{"formula": "bilayer Ta3IrSe8", "xc": "ML-r2SCAN+rVV10", "remark": "this method failed a lab check", "work of separation [J/m²]": 0.34}
{"formula": "Rb4GeSiS6", "sg": "Cm", "xc": "ML-HSE06", "predicted band gap [eV]": 3.6}
{"formula": "amorphous Sn47Ge30W23 oxide", "xc": "ML-r2SCAN", "remark": "a learned potential made the glass", "static dielectric constant": 11}
{"formula": "BP", "sg": "P63mc", "xc": "ML-r2SCAN", "mean linear thermal expansion at 300 K [ppm/K]": 3}
{"formula": "GaLu on an a-ZrO2 substrate", "xc": "ML-r2SCAN", "remark": "a learned potential made the glass", "unrelaxed work of separation [J/m²]": 3.7}
{"formula": "crystalline Pt3Au on an a-HfO2 substrate, interfacial oxygen 7 nm⁻²", "xc": "ML-r2SCAN", "remark": "a learned potential made the glass; this method failed a lab check", "effective work function [eV]": 6.4}
{"formula": "TaW2", "sg": "Fd-3m", "xc": "ML-r2SCAN", "phonon-limited resistivity at 300 K [μΩ cm]": 11}
{"formula": "As4B2BeSi", "sg": "I-4", "case": "temperature: 300", "xc": "ML-r2SCAN", "mean lattice thermal conductivity with one isotope of each element at 300 K by the Boltzmann equation in r2SCAN [W/(m K)]": 161}
{"formula": "Na2S2O7", "sg": "C2/c", "case": "(100) surface", "xc": "ML-r2SCAN", "ionization energy [eV]": 7.6}
{"formula": "Ca2O6PRh", "sg": "Fm-3m", "xc": "ML-r2SCAN+U", "hole mass [m_e]": 2.3}
{"formula": "CrSe4Ta", "sg": "P2/m", "xc": "ML-HSE06", "predicted band gap [eV]": 0.0}
{"formula": "Au6Mn3Rb2Te12", "sg": "Cmmm", "xc": "ML-r2SCAN+rVV10", "predicted band gap [eV]": 0.0}